Compound	Symmetry	Method	Remark	Result
AgBa<sub>2</sub>GaTe<sub>4</sub>	I-42m, #121	ML-r2SCAN and r2SCAN+rVV10	-	low-frequency dielectric constant 13.7
Ho on 3C-SiC(001)	-	ML-r2SCAN with HSE06 band edges	this method failed a lab check; 4f levels left out	electron Schottky barrier 0.42 eV
MgSc<sub>19</sub>Cu<sub>11</sub>Pt<sub>14</sub>	P-3m1, #164	ML-r2SCAN meta-GGA	-	predicted energy gap 0.00 eV
hexagonal Cr<sub>2</sub>AlC (10-10)/cubic PbSe (111) interface	-	ML-r2SCAN+rVV10 with HSE06 band edges	this method failed a lab check	electron Schottky barrier -0.26 eV